{"compound": "SrHfCu10", "space_group": "Pmmm", "method": "ML-r2SCAN", "ρλ figure of merit along the worst transport axis [×10⁻¹⁶ Ω m²]": 18.3}
{"compound": "Ba2PdZn4Ga3", "space_group": "P-4m2", "method": "ML-r2SCAN", "ρλ figure of merit along the worst transport axis [×10⁻¹⁶ Ω m²]": 37.3}